# ML estimates

Al0.25Ga0.75N/InN on AlN(0001)
functional: ML-HSE06+SOC
remark: this method failed a lab check
VBO (Al0.25Ga0.75N − InN): -1.09 eV

Ge1−xSnx (x = 0.0625)/Si interface, pseudomorphic on Si0.71875Ge0.28125(001)
functional: ML-HSE06+SOC
remark: this method failed a lab check
VBO (Ge0.9375Sn0.0625 − Si): 1.06 eV

Hg0.6875Cd0.3125Te/CdS0.1875Te0.8125 on CdTe(001)
functional: ML-HSE06+SOC
remark: this method failed a lab check
VBO (Hg0.6875Cd0.3125Te − CdS0.1875Te0.8125): 0.36 eV

InxAl1−xAs (x = 0.1875)/GaAs interface, pseudomorphic on In0.25Ga0.75P(001)
functional: ML-HSE06+SOC
remark: this method failed a lab check
VBO (In0.1875Al0.8125As − GaAs): -0.39 eV

ZnxCd1−xSe (x = 0.4375)/InxAl1−xAs (x = 0.5) interface, pseudomorphic on GaAs(001)
functional: ML-HSE06+SOC
remark: this method failed a lab check
VBO (Zn0.4375Cd0.5625Se − In0.5Al0.5As): -0.64 eV

In0.4375Al0.3125Ga0.25Sb/In0.1875Al0.8125As0.25Sb0.75 on InP(001)
functional: ML-HSE06+SOC
remark: this method failed a lab check
VBO (In0.4375Al0.3125Ga0.25Sb − In0.1875Al0.8125As0.25Sb0.75): 0.52 eV

Al0.25Ga0.75As/GaP0.5Sb0.5 on GaAs(001)
functional: ML-HSE06+SOC
remark: this method failed a lab check
VBO (Al0.25Ga0.75As − GaP0.5Sb0.5): -0.56 eV

Si0.5Ge0.5/Si0.4375Ge0.5625 on Si(001)
functional: ML-HSE06+SOC
remark: this method failed a lab check
VBO (Si0.5Ge0.5 − Si0.4375Ge0.5625): -0.07 eV

In0.4375Al0.3125Ga0.25As/GaAs0.5625Sb0.4375 on GaAs0.1875Sb0.8125(001)
functional: ML-HSE06+SOC
remark: this method failed a lab check
VBO (In0.4375Al0.3125Ga0.25As − GaAs0.5625Sb0.4375): -0.46 eV

AlAs/InxAl1−xSb (x = 0.1875) interface, pseudomorphic on Si0.3125Ge0.6875(110)
functional: ML-HSE06+SOC
remark: this method failed a lab check
VBO (AlAs − In0.1875Al0.8125Sb): -1.45 eV

Si/In0.1875Al0.625Ga0.1875As on Si0.25Ge0.75(001)
functional: ML-HSE06+SOC
remark: this method failed a lab check
VBO (Si − In0.1875Al0.625Ga0.1875As): 0.07 eV

In0.75Al0.25As0.375P0.625/InxAl1−xAs (x = 0.6875) interface, pseudomorphic on GaAs(001)
functional: ML-HSE06+SOC
remark: this method failed a lab check
VBO (In0.75Al0.25As0.375P0.625 − In0.6875Al0.3125As): -0.32 eV

InxGa1−xSb (x = 0.125)/AlAs1−xSbx (x = 0.625) interface, pseudomorphic on InP(001)
functional: ML-HSE06+SOC
remark: this method failed a lab check
VBO (In0.125Ga0.875Sb − AlAs0.375Sb0.625): 0.84 eV

Zn0.25Cd0.75S0.5Se0.5/In0.5Al0.5As0.875P0.125 interface, pseudomorphic on AlAs0.25Sb0.75(001)
functional: ML-HSE06+SOC
remark: this method failed a lab check
VBO (Zn0.25Cd0.75S0.5Se0.5 − In0.5Al0.5As0.875P0.125): -0.78 eV

InAs/InAs1−xPx (x = 0.5625) interface, pseudomorphic on GaAs(001)
functional: ML-HSE06+SOC
remark: this method failed a lab check
VBO (InAs − InAs0.4375P0.5625): 0.32 eV

Si0.96875Sn0.03125/Sn on Si0.15625Ge0.84375(001)
functional: ML-HSE06+SOC
remark: this method failed a lab check
VBO (Si0.96875Sn0.03125 − Sn): -0.69 eV

GaAs/AlAs1−xSbx (x = 0.4375) interface, pseudomorphic on InP(001)
functional: ML-HSE06+SOC
remark: this method failed a lab check
VBO (GaAs − AlAs0.5625Sb0.4375): 0.27 eV

Al0.125Ga0.875N/Mg0.25Zn0.75O on ZnO(0001)
functional: ML-HSE06+SOC
remark: this method failed a lab check
VBO (Al0.125Ga0.875N − Mg0.25Zn0.75O): 0.13 eV

Al0.8125Ga0.1875As/AlAs0.3125Sb0.6875 on AlAs0.25Sb0.75(001)
functional: ML-HSE06+SOC
remark: this method failed a lab check
VBO (Al0.8125Ga0.1875As − AlAs0.3125Sb0.6875): -0.22 eV

Hg0.5625Zn0.4375S0.9375Te0.0625/AlxGa1−xAs (x = 0.5625) interface, pseudomorphic on AlP(001)
functional: ML-HSE06+SOC
remark: this method failed a lab check
VBO (Hg0.5625Zn0.4375S0.9375Te0.0625 − Al0.5625Ga0.4375As): -0.54 eV

InAs1−xPx (x = 0.0625)/GaAs1−xSbx (x = 0.5625) interface, pseudomorphic on InP(001)
functional: ML-HSE06+SOC
remark: this method failed a lab check
VBO (InAs0.9375P0.0625 − GaAs0.4375Sb0.5625): -0.32 eV

Al0.75Ga0.25As0.3125Sb0.6875/AlxGa1−xSb (x = 0.9375) interface, pseudomorphic on In0.25Al0.75Sb(001)
functional: ML-HSE06+SOC
remark: this method failed a lab check
VBO (Al0.75Ga0.25As0.3125Sb0.6875 − Al0.9375Ga0.0625Sb): 0.08 eV

ZnxCd1−xTe (x = 0.3125)/InAs1−xPx (x = 0.5) interface, pseudomorphic on Zn0.5Mg0.5Te(110)
functional: ML-HSE06+SOC
remark: this method failed a lab check
VBO (Zn0.3125Cd0.6875Te − InAs0.5P0.5): 0.04 eV

InxAl1−xAs (x = 0.125)/In0.1875Ga0.8125As0.9375Sb0.0625 interface, pseudomorphic on GaP(001)
functional: ML-HSE06+SOC
remark: this method failed a lab check
VBO (In0.125Al0.875As − In0.1875Ga0.8125As0.9375Sb0.0625): -0.65 eV

InAs1−xPx (x = 0.375)/InxAl1−xAs (x = 0.8125) interface, pseudomorphic on InP(001)
functional: ML-HSE06+SOC
remark: this method failed a lab check
VBO (InAs0.625P0.375 − In0.8125Al0.1875As): -0.04 eV

Si1−xGex (x = 0.03125)/Ge interface, pseudomorphic on InP(001)
functional: ML-HSE06+SOC
remark: this method failed a lab check
VBO (Si0.96875Ge0.03125 − Ge): -0.49 eV

CdS/Hg0.375Mg0.625S0.9375Se0.0625 on InP(001)
functional: ML-HSE06+SOC
remark: this method failed a lab check
VBO (CdS − Hg0.375Mg0.625S0.9375Se0.0625): 0.00 eV

Al0.1875Ga0.8125As0.75P0.25/InxGa1−xAs (x = 0.375) interface, pseudomorphic on GaAs(001)
functional: ML-HSE06+SOC
remark: this method failed a lab check
VBO (Al0.1875Ga0.8125As0.75P0.25 − In0.375Ga0.625As): -0.33 eV

InAs1−xPx (x = 0.1875)/InP1−xSbx (x = 0.5) interface, pseudomorphic on AlSb(001)
functional: ML-HSE06+SOC
remark: this method failed a lab check
VBO (InAs0.8125P0.1875 − InP0.5Sb0.5): -0.23 eV

InxAl1−xAs (x = 0.6875)/HgxZn1−xSe (x = 0.5) interface, pseudomorphic on InAs(001)
functional: ML-HSE06+SOC
remark: this method failed a lab check
VBO (In0.6875Al0.3125As − Hg0.5Zn0.5Se): 0.25 eV

In0.8125Ga0.1875As0.6875P0.3125/Al0.75Ga0.25As on GaAs(001)
functional: ML-HSE06+SOC
remark: this method failed a lab check
VBO (In0.8125Ga0.1875As0.6875P0.3125 − Al0.75Ga0.25As): 0.52 eV

Al0.625Ga0.375As0.875Sb0.125/AlAs on Si0.21875Ge0.78125(001)
functional: ML-HSE06+SOC
remark: this method failed a lab check
VBO (Al0.625Ga0.375As0.875Sb0.125 − AlAs): 0.51 eV